RbFeP₂O₇ in #14 by ML-HSE06 hybrid DFT => electronic permittivity 2.83
NH₆VO₄ in #122 by ML-HSE06 hybrid DFT => electronic permittivity 2.72
AgHgZnInSe₄ in #46 by ML-r2SCAN meta-GGA => electronic permittivity by r2SCAN 9.1
Ag₂SiSe₃ in #9 by ML-r²SCAN and r²SCAN+rVV10 => electronic permittivity 7.60
Al4AsN3 in P-43m by ML-r2SCAN meta-GGA => electronic permittivity 5.57
Bi₆PoO₈(AsO₄)₂ in #5 by ML-r2SCAN meta-GGA => electronic permittivity by r2SCAN 5.06
Cs₂Bi₂AuO₅ in #5 by ML-r2SCAN meta-GGA => electronic permittivity 4.38
Li₂AgSiO₄ in #121 by ML-r2SCAN meta-GGA => electronic permittivity by r2SCAN 4.78
ordered GeTe₀.₅Se₀.₅ in #160 by ML-r²SCAN and r²SCAN+rVV10 => electronic permittivity 15.0
Mg₃ScAl₁₀Sn₃P₁₇ in #121 by ML-r2SCAN meta-GGA => electronic permittivity by r2SCAN 7.78
PaTl₃Bi₂Te₇ in #57 by ML-HSE06 hybrid DFT => electronic permittivity 13.8
Nd₂Tb₄O₉ in #10 by ML-r²SCANh => electronic permittivity 3.91
Y₃SbO₇ in #63 by ML-r2SCAN meta-GGA => electronic permittivity 3.93
Ra2SiS4 in Pnma by ML-r2SCAN meta-GGA => electronic permittivity by r2SCAN 4.61
Cd₃Br₅ in #164 by ML-r2SCAN meta-GGA => electronic permittivity by r2SCAN 4.01
PAlCuO₄ in #62 by ML-r2SCAN meta-GGA => electronic permittivity 3.57
SrMg₂As₂ in #164 by ML-r2SCAN meta-GGA => electronic permittivity by r2SCAN 7.46
K₂MnP₂S₆ in #90 by ML-HSE06 hybrid DFT => electronic permittivity 4.05
CsLi₆BiO₆ in #166 by ML-r2SCAN meta-GGA => electronic permittivity 3.52
MnP₂Te₆ in #14 by ML-HSE06 hybrid DFT => electronic permittivity 13.0
BaGeOF4 in Pbcn by ML-HSE06 hybrid DFT => electronic permittivity 2.47
InTeF in P21/m by ML-r2SCAN meta-GGA => electronic permittivity 6.45
Ga₂Si₄O₁₁ in #139 by ML-HSE06 hybrid DFT => electronic permittivity 2.45
Y₃O₄(OH) in #5 by ML-r2SCAN meta-GGA => electronic permittivity by r2SCAN 3.76